Output of a DFT surrogate.

a-Te0.67S0.33 by ML-r2SCAN+D3 (remark: a learned potential made the glass) → formation energy per atom (ΔE_f) 0.10 eV/atom
β-Al1.25In0.25Ga0.5O3/β-Al1.5In0.5O3 on β-Ga2O3(010) by an ML model of a dielectric-dependent hybrid with spin–orbit coupling (remark: this method failed a lab check) → valence band offset (first layer relative to the second layer) 0.09 eV
orthorhombic Ti2PtO6 (Cmmm) by ML-r2SCAN → direction-averaged coefficient of linear thermal expansion (CLTE) at 300 K 5.3 ppm/K
ZrTi5N5 (C2/m), (010) surface by ML-r2SCAN → specific surface energy 1.55 J/m2
SnSb2Te4 bilayer by ML-r2SCAN+rVV10 (remark: this method failed a lab check) → ideal work of separation 0.326 J/m2
monoclinic PuLa2Na3Te6 (C2/m), temperature: 300 K by ML-r2SCAN+rVV10 → lattice thermal conductivity κ_pure of isotopically pure material 1.61 W/(m·K)
LiInBr4O12 bilayer by ML-r2SCAN+rVV10 (remark: this method failed a lab check) → ideal work of separation 0.510 J/m2
Fm-3m HgF2(110) on P-4m2 AlGaAs2(100) [zincblende (110)], fit 2 by ML-r2SCAN+rVV10 with HSE06 band edges → valence band offset (film relative to the substrate) -2.46 eV
orthorhombic CrPoBr (F222) by ML-r2SCAN+rVV10 → modulus of rigidity (G) 13.0 GPa
amorphous Si44Sn43Ga13 oxide by ML-r2SCAN with HSE06's shift (remark: a learned potential made the glass; this method failed a lab check) → predicted Tauc band gap 3.49 eV
amorphous S85Co15 oxide by ML-r2SCAN (remark: a learned potential made the glass) → static dielectric constant 6.73
rhombohedral Ti6PN7 (R-3) by ML-PBEsol → formation energy -1.53 eV/atom
monoclinic TiNa2Se3 (C2/m), temperature: 300 K by ML-r2SCAN → lattice thermal conductivity κ_pure of isotopically pure material 1.37 W/(m·K)
monoclinic Na3MoO4(OH)2·H2O (P21/c) by ML-r2SCAN+U → predicted band-gap energy 3.92 eV
a-Zr0.33Ti0.29Sr0.2Si0.18O1.8 by ML-r2SCAN (remark: a learned potential made the glass) → static dielectric constant 16.5
TiN(001) coating on Li-terminated LiAlO2(101) (γ-LiAlO2 structure) by ML-r2SCAN+rVV10 with HSE06 band edges → Schottky barrier height for electrons 1.27 eV